Machine-learning estimates, not calculations

- c-Si, substitutional tellurium paired with interstitial vanadium: estimated HSE06 binding energy (positive if they attract) (between neutral defects) 0.98 eV
- rutile GeO2, magnesium atom occupying a germanium site paired with substitutional zirconium on the germanium sublattice: estimated HSE06 binding energy (positive if they attract) (Mg_Ge(0) + Zr_Ge(0) → Mg_Ge–Zr_Ge(0)) 0.38 eV
- β-Si3N4, Li_Si-V_Si pair: surrogate HSE06 binding energy of the neutral pair 2.22 eV
- α-BeO, germanium replacing a beryllium atom next to interstitial potassium: ML-estimated HSE06 binding energy for Ge_Be(+2) + K_i(+1) → Ge_Be–K_i(+3) -1.52 eV